Predictions of a model fitted to DFT.

We ran ML-r²SCAN on amorphous SiO2/HfO2 with a mixed-oxide dipole layer (50% Al, 50% U, 3.6×10¹⁴ cations/cm²) (remark: a learned potential made the glass; this method failed a lab check; the HfO2 is largely crystalline) and found that its ΔV_T is -0.010 V.

We ran ML-r²SCAN on FO6RbTe3 in R-3 and found that its m_h is 3.18 m0.

When non-crystalline Ti-W-O (cation ratio Ti:W = 82:18) is calculated with ML-r2SCAN+rVV10 (remark: a learned potential made the glass), the energy of formation from the elements is -3.05 eV atom⁻¹.

When H16N9O4 in P-1 is calculated with ML-r2SCAN+rVV10, the m_h is 13.3 m0.